At the ML-r²SCAN+rVV10 level, Sn (100) deposited on Mo-ended tungsten carbide-structured MoC (0001) (remark: this method failed a lab check) shows a work of separation of 3.09 J/m².

According to ML-r²SCAN+rVV10, Na (110) deposited on La-ended X1 oxyorthosilicate-structured La2SiO5 (010) (remark: this method failed a lab check) has a work of separation of 0.57 J/m².

At the ML-r²SCAN+rVV10 level, Cr (110) deposited on ζ-Fe2N-structured V2C (111) (remark: this method failed a lab check) shows a work of separation of 3.79 J/m².

At the ML-r²SCAN+rVV10 level, Au(001) on Nb2O5(100) (B-type pentoxide structure) (remark: this method failed a lab check) shows a work of separation of 0.65 J/m².

According to ML-r²SCAN+rVV10, TiN (001) deposited on shcherbinaite-structured V2O5 (001) (remark: this method failed a lab check) has a work of separation of 1.70 J/m².

At the ML-r²SCAN+rVV10 level, Al (111) deposited on ThH2-structured Pt2Si (101) (remark: this method failed a lab check) shows a work of separation of 2.74 J/m².

At the ML-r²SCAN+rVV10 level, TiN (001) deposited on B-type pentoxide-structured Nb2O5 (100) (remark: this method failed a lab check) shows a work of separation of 1.39 J/m².

At the ML-r²SCAN+rVV10 level, Ag(111) on Sn-ended CaSnO3(010) (orthorhombic perovskite structure) (remark: this method failed a lab check) shows a work of separation of 1.21 J/m².

According to ML-r²SCAN+rVV10, Mo(110) on CaO(001) (rock salt structure) (remark: this method failed a lab check) has a work of separation of 1.07 J/m².

At the ML-r²SCAN+rVV10 level, Ir (001) deposited on rock salt-structured BaO (110) (remark: this method failed a lab check) shows a work of separation of 1.81 J/m².

At the ML-r²SCAN+rVV10 level, CuPd (110) deposited on TiAl-ended antiperovskite-structured Ti3AlN (111) (remark: this method failed a lab check) shows a work of separation of 4.69 J/m².

At the ML-r²SCAN+rVV10 level, Pb(001) on TeO2(101) (paratellurite structure) (remark: this method failed a lab check) shows a work of separation of 0.35 J/m².

At the ML-r²SCAN+rVV10 level, Bi (0001) deposited on ZrO2 (101) (tetragonal zirconia type) (remark: this method failed a lab check) shows a work of separation of 0.34 J/m².

At the ML-r²SCAN+rVV10 level, Cu3Au(111) on OsB2(110) (ruthenium diboride structure) (remark: this method failed a lab check) shows a work of separation of 3.14 J/m².

According to ML-r²SCAN+rVV10, Na (110) deposited on rhombohedral trifluoride-structured AlF3 (01−12) (remark: this method failed a lab check) has a work of separation of 0.65 J/m².

According to ML-r²SCAN+rVV10, Al(001) on WO3(−101) (monoclinic tungsten trioxide structure) (remark: this method failed a lab check) has a work of separation of 1.25 J/m².